Machine-learning estimates, not calculations

[surrogate r2SCAN+rVV10] YNi2 (111) (Fd-3m)/AlF3 (10-11) (R-3c) stack (remark: this method failed a lab check: work of separation): work of separation = 1.89 J/m²
[surrogate r2SCAN+rVV10] TmAu (100) (Pm-3m)/WB (001) (I41/amd) stack: work of separation = 3.56 J/m²
[surrogate r2SCAN+rVV10] TiB2 (0001) (P6/mmm)/ZrTe2 (0001) (P-3m1) stack: work of separation = 2.1 J/m²
[surrogate r2SCAN+rVV10] NaMgAs (101) (P4/nmm)/BiOCl (001) (P4/nmm) stack: work of separation = 0.38 J/m²